Surrogate-model predictions

ML-predicted r²SCAN+rVV10 gives hexagonal ZrTe(11-20)/cubic KBr(100) (remark: this method failed a lab check: work of separation) a work of separation of 0.33 J/m².
ML-predicted r²SCAN+rVV10 predicts that W(110) (Pm-3n)/hexagonal Sc5Ge3(10-10) has a work of separation of 3.63 J/m².
ML-predicted r²SCAN+rVV10 gives cubic TaN(100)/cubic InSb(100) (remark: this method failed a lab check: work of separation) a work of separation of 1.08 J/m².
ML-predicted r²SCAN+rVV10 predicts that cubic Au(111)/cubic TbZn(110) has a work of separation of 2.83 J/m².
ML-predicted r²SCAN+rVV10 predicts that orthorhombic BaZnOS(001)/orthorhombic La3TaO7(110) has a work of separation of 0.74 J/m².
ML-predicted r²SCAN+rVV10 predicts that Cmc21 MoP2(111) on Cmcm Y3Ge4(001) has a work of separation of 2.13 J/m².
ML-predicted r²SCAN+rVV10 gives tetragonal Hf5Te4(110)/cubic SrPd2(100) a work of separation of 1.62 J/m².
ML-predicted r²SCAN+rVV10 gives cubic Sc3InN(111)/rhombohedral PtCoO2(0001) a work of separation of 6.08 J/m².